Estimates for ideal, clean interfaces

Q: What does ML-r2SCAN+rVV10 give for orthorhombic RuB₂(001) on top of orthorhombic RuGa₂(001) (remark: this method failed a lab check: work of separation)?
A: The ideal work of separation is 3.5 J/m².

Task: estimate the ML-r2SCAN+rVV10 result for CsCl-type ThTe(110) on top of L10 MnPt(001).
Answer: ideal work of separation 2.9 J/m²